Estimated by a model fitted to DFT

Within surrogate r2SCAN+rVV10, Co₂B (110) on a Ti₃AlC₂ (0001) substrate is found to have a W_sep of 5.2 J/m².
fcc Co (110) on a Rb₂PtC₂ (101̄0) substrate was studied in surrogate r2SCAN+rVV10 (remark: this method failed a lab check: work of separation), where its W_sep equals 0.4 J/m².
DyH₂ (111) on a HfIr₃ (111) substrate was studied in surrogate r2SCAN+rVV10, where its W_sep equals 3 J/m².
Cr₂AlC (0001) on a VN (100) substrate was studied in surrogate r2SCAN+rVV10, where its W_sep equals 3.4 J/m².
Within surrogate r2SCAN+rVV10, RbSmS₂ (101̄1) on a Rb₂O (110) substrate is found to have a W_sep of 0.7 J/m².
Within surrogate r2SCAN+rVV10, Pm-3m ZrRu(110) on Fm-3m PrH2(111) is found to have a W_sep of 2.3 J/m².
Within surrogate r2SCAN+rVV10, Au(111) on ZrO2(−111) (baddeleyite structure) (remark: this method failed a lab check: a work of adhesion's change between two substrates) is found to have a W_sep of 0.8 J/m².
LaCu₂ (101̄1) on a Ho (101̄0) substrate was studied in surrogate r2SCAN+rVV10, where its W_sep equals 2.4 J/m².